Machine-learning estimates, not calculations

L12 Ni3Si(111)/hexagonal K3As(0001)
functional: ML-estimated r2SCAN+rVV10
remark: this method failed a lab check: work of separation
work of separation per unit area: 0.9 J m⁻²

face-centered cubic Pd(110)/hexagonal NbAu2(10-11)
functional: ML-estimated r2SCAN+rVV10
work of separation per unit area: 3.8 J m⁻²

Hf(0001)/B-terminated Mo2B(001)
functional: ML-estimated r2SCAN+rVV10
remark: this method has passed no lab check, and failed one on pairs that react
interface separation energy: 4.8 J m⁻²

rhombohedral Al6Ge5(10-11)/orthorhombic LaInO3(110)
functional: ML-estimated r2SCAN+rVV10
work of separation per unit area: 1.8 J m⁻²

trigonal HfTe2(0001)/hexagonal WB2(0001)
functional: ML-estimated r2SCAN+rVV10
work of separation per unit area: 1.5 J m⁻²

hexagonal YSi2(11-20)/tetragonal Nb3Si2(100)
functional: ML-estimated r2SCAN+rVV10
work of separation per unit area: 2.6 J m⁻²

tetragonal Sn(100)/orthorhombic LaRhO3(001)
functional: ML-estimated r2SCAN+rVV10
remark: this method failed a lab check: work of separation
work of separation per unit area: 1.8 J m⁻²

Fm-3m ErSb(100) on Fm-3m SnTe(100)
functional: ML-estimated r2SCAN+rVV10
remark: this method failed a lab check: work of separation
work of separation per unit area: 1 J m⁻²

cubic TiRu(100)/cubic Laves phase YRh2(100)
functional: ML-estimated r2SCAN+rVV10
work of separation per unit area: 4.3 J m⁻²

trigonal Ni2In3(01-11)/orthorhombic Ta5B6(010)
functional: ML-estimated r2SCAN+rVV10
work of separation per unit area: 3.1 J m⁻²

trigonal SiTe2(0001)/hexagonal perovskite Ba5Nb4O15(0001)
functional: ML-estimated r2SCAN+rVV10
remark: this method failed a lab check: work of separation
work of separation per unit area: 0.4 J m⁻²

D03 Fe3Si(110)/fcc Cu(110)
functional: ML-estimated r2SCAN+rVV10
work of separation per unit area: 3.4 J m⁻²